# Values estimated by a neural network for real and hypothetical materials (not first-principles results)

KRb2Al6Ge3As3 (P-1)
functional: ML-r2SCAN+rVV10
r2SCAN-BTE orientationally averaged lattice thermal conductivity at 300 K in the isotopically pure limit: 2.33 W m⁻¹ K⁻¹

V₃Gd₆Se₄S₂O₆ (#1), T = 300 K
functional: ML-r2SCAN meta-GGA
lattice thermal conductivity κ_pure of isotopically pure material: 4.0 W m⁻¹ K⁻¹